Output of a DFT surrogate for possibly hypothetical materials (not simulated directly).

At the ML-r2SCAN level, the (010) surface of KTcO4 (space group Pbcn) (from the bulk band edges) shows an ionisation energy of 7.98 eV.